Predictions of a model fitted to DFT for materials that may not exist (not simulated directly).

Task: estimate the ML-r²SCAN result for MgCd2Hg3S6 (P-4m2, #115).
Answer: electronic permittivity 6.7

Task: estimate the ML-r²SCAN result for Ga2O2(O2) (C2/m, #12).
Answer: electronic permittivity by r2SCAN 3.8

Q: What does ML-HSE06 give for Be2Ga2Se2S3 (P-3m1)?
A: The electronic permittivity is 5.6.

Q: What does ML-r²SCAN give for Ir2Si3S3 (R-3, #148)?
A: The electronic permittivity by r2SCAN is 11.

Task: estimate the ML-r²SCAN result for BaCaMg2O2Se2 (P3m1, #156).
Answer: electronic permittivity 4.2

Task: estimate the ML-r²SCAN result for CsNa(AsP2)2 (P6222, #180).
Answer: electronic permittivity 6.2

Q: What does ML-r²SCAN give for BaSrLuBiO6 (P1, #1)?
A: The electronic permittivity by r2SCAN is 4.5.

Q: What does ML-r²SCAN give for Tb6PtI10 (P-1, #2)?
A: The electronic permittivity by r2SCAN is 6.3.

Q: What does ML-HSE06, on the structure from r2SCAN+rVV10 give for BaCaP6O11 (R3m)?
A: The electronic permittivity in HSE06 is 2.8.

Q: What does ML-r²SCAN give for tribarium tungstate (Ba3WO6) (Fmm2, #42)?
A: The electronic permittivity is 4.0.

Task: estimate the ML-r²SCAN result for H38C25N8O9 (P1, #1).
Answer: electronic permittivity 2.6

Task: estimate the ML-r²SCAN result for K2CaCr2O8 (R-3m, #166).
Answer: electronic permittivity 3.1